Read every value below as a machine-learned estimate of what the stated method would give, not as a calculation or measurement. Some random noise has been added.

Question: For the complex formed when one Cu atom in an interstitial position joins a dopant-vacancy complex of composition Te2V in silicon, what is the interstitial detachment energy (cost of moving the added interstitial far from the cluster, all species neutral) in ML-HSE06? Answer: 2.6 eV.
This section concerns an interstitial Au atom and substitutional Li on the Si site on neighbouring sites in SiGe, ordered as zinc blende (the real alloy is random), whose neutral complex binding energy in ML-HSE06 is 3.3 eV.
Method: ML-HSE06; property: defect-pair binding energy (all species neutral, positive for attraction); structure: Al at an interstitial site next to Au on a host lattice site in Si; value: 2.11 eV.
The attachment energy (one extra neutral interstitial joining a neutral cluster, positive if bound) obtained with ML-HSE06 for one Nb atom in an interstitial position trapped by the vacancy-dopant cluster Te3V in germanium is 1.31 eV.
Modelling a complex of interstitial Ru and H substituting for Ge at nearest-neighbour separation in SiGe, ordered as zinc blende (the real alloy is random) with ML-HSE06, one finds that the defect-pair binding energy (all species neutral, positive for attraction) is 3.4 eV.
